ML estimates (not simulated directly).

* Ir(001) coating on VB(111): ML-r2SCAN+rVV10 (remark: this method failed a lab check) work of separation (WoS) 5.75 J m⁻²
* rhombohedral LiCoO₂(101̄4)/tetragonal SrZnF₄(001) interface: ML-r2SCAN+rVV10 (remark: this method failed a lab check) work of interfacial separation 1.04 J m⁻²
* Ni, nickel diffusing interstitially, path: the easiest: ML-r2SCAN on a learned potential's paths E_mig 0.13 eV
* cubic CdTe(110)/cubic CsCl(110) interface: ML-r2SCAN+rVV10 (remark: this method failed a lab check) work of interfacial separation 0.24 J m⁻²
* Ba₀.₅Ca₀.₅ZrO₃/Ba₀.₅Sr₀.₅Zr₀.₇₅Sn₀.₂₅O₃, strained to Ba₀.₅Pb₀.₅Hf₀.₅Ti₀.₅O₃ (001): an ML model of a dielectric-dependent hybrid+SOC (remark: this method failed a lab check) barrier height for electrons going from Ba₀.₅Ca₀.₅ZrO₃ to Ba₀.₅Sr₀.₅Zr₀.₇₅Sn₀.₂₅O₃ 0.43 eV
* Ba2NiGe (R3m): ML-r2SCAN shear modulus of elasticity 5.5 GPa
* CdS/In₀.₉₃₇₅Ga₀.₀₆₂₅As₀.₂₅P₀.₇₅, strained to InP (110): ML-HSE06+SOC (remark: this method failed a lab check) barrier height for electrons going from CdS to In₀.₉₃₇₅Ga₀.₀₆₂₅As₀.₂₅P₀.₇₅ 0.11 eV
* tetragonal AgAlS₂(101) covered by tetragonal LaOF(100): ML-r2SCAN+rVV10 with HSE06 band edges barrier height for holes going from LaOF to AgAlS₂ -1.10 eV
* rhombohedral ordered SnRuSe₂.₅S₁.₅ (R3m), phosphorus incorporated on the selenium sublattice: ML-r2SCAN+rVV10 with HSE06 band edges (remark: further charges may be stable) transition level ε(0/−) measured from the VBM 0.34 eV
* hexagonal BaGe₁₄Nd₇Rh₁₇Si₂ (P6₃mc): ML-r2SCAN shear modulus of elasticity 63 GPa
* amorphous Si60Ba25Ca15 oxynitride with 14% N: ML-r2SCAN+rVV10 (remark: a learned potential made the glass) energy of formation ΔE_f -2.89 eV/atom
* NbAs2 (P6/mmm), As migration by the vacancy mechanism, path: the easiest: ML-r2SCAN on a learned potential's paths E_mig 0.65 eV
* Bi4PSe3 (Cmmm), (131) surface: ML-RPBE RPBE ΔE_ads(*N) 0.92 eV
* Ir(001) coating on ZnGa₂O₄(001): ML-r2SCAN+rVV10 with HSE06 band edges Schottky barrier Φ_n 1.43 eV
* non-crystalline Al₀.₇₇Hf₀.₁₂Si₀.₁₁O₁.₆₁: ML-r2SCAN (remark: a learned potential made the glass) low-frequency dielectric constant 9.2
* triclinic Cr₂O₁₄P₄Sr (P1̄): ML-r2SCAN+U effective mass of a hole (m*_h) 7.1 m_0
* monoclinic BiCa₄Ga (C2/c): ML-r2SCAN B_0 27.9 GPa
* orthorhombic SW₄ (Pnnm): ML-HSE06 estimated energy gap 0.00 eV
* orthorhombic GaO₃Sr (Pnma), neutral strontium vacancy, at the Sr-rich extreme: ML-r2SCAN+U defect formation enthalpy ΔH_f 9.64 eV
* Sr3AlP3 (Cmme), P on Al's site: ML-HSE06 (remark: further charges may be stable) transition level ε(0/−) measured from the VBM 1.58 eV
* amorphous Zr29Al28B27Mg16 oxynitride with 8% N: ML-r2SCAN+rVV10 (remark: a learned potential made the glass) density 3.71 g/cm^3
* Sb(0001) coating on LaScO₃(001): ML-r2SCAN+rVV10 with HSE06 band edges Schottky barrier Φ_n 3.31 eV
* hexagonal Nb₃Te₄(101̄0)/cubic InP(110) interface: ML-r2SCAN+rVV10 (remark: this method failed a lab check) work of interfacial separation 0.96 J m⁻²
* hexagonal B₃Co₇Tm₂ (P6/mmm), neutral cobalt vacancy, at the Co-rich extreme: ML-r2SCAN defect formation enthalpy ΔH_f 1.58 eV